# Learned estimates of DFT results for real and hypothetical materials

1. CuIrGaH6 [R3]: ML-DFT-HSE06 estimated band gap E<sub>g</sub> 1.57 eV
2. amorphous 69.6HfO<sub>2</sub>-10.5Al<sub>2</sub>O<sub>3</sub>-14.4SiO<sub>2</sub>-5.5SrO (mol%): ML-r2SCAN+rVV10 (remark: a learned potential made the glass) formation energy per atom -3.52 eV/atom
3. BiLa<sub>4</sub>Se<sub>3</sub> [Pm-3m]: ML-r2SCAN+rVV10 estimated band gap E<sub>g</sub> 0.00 eV
4. interface of Sr<sub>0.5</sub>Pb<sub>0.5</sub>SnO<sub>3</sub> with BaZr<sub>0.5</sub>Ti<sub>0.5</sub>O<sub>3</sub>, coherently strained to (001)-oriented Ba<sub>0.5</sub>Pb<sub>0.5</sub>TiO<sub>3</sub>: an ML model of a dielectric-dependent hybrid+SOC (remark: this method failed a lab check) conduction band offset of BaZr<sub>0.5</sub>Ti<sub>0.5</sub>O<sub>3</sub> with respect to Sr<sub>0.5</sub>Pb<sub>0.5</sub>SnO<sub>3</sub> 0.18 eV
5. Rb<sub>2</sub>Se(111) (Fm-3m) deposited on CaSc<sub>2</sub>O<sub>4</sub>(100) (Pnma): ML-r2SCAN+rVV10 with HSE06 band edges valence band offset of Rb<sub>2</sub>Se with respect to CaSc<sub>2</sub>O<sub>4</sub> 1.21 eV
6. amorphous Mg48Si28B24 oxynitride with 50% N: ML-r2SCAN+rVV10 (remark: a learned potential made the glass) mass density 2.72 g/cm^3
7. Mn<sub>2</sub>Sc<sub>3</sub>Se<sub>3</sub>S<sub>5</sub> [P3m1]: ML-r2SCAN+D4 estimated band gap E<sub>g</sub> 0.00 eV
8. (1 0 0)-oriented ZnLi<sub>2</sub>H<sub>4</sub> surface [Fd-3m]: ML-DFT-r2SCAN ionization potential (IP) 5.65 eV